Surrogate-model predictions for possibly hypothetical materials (not first-principles results).

According to ML-r2SCAN meta-GGA, Mn5SiAu2 (Pm-3m) has an average linear thermal expansion coefficient at 300 K of 14.7 ppm/°C.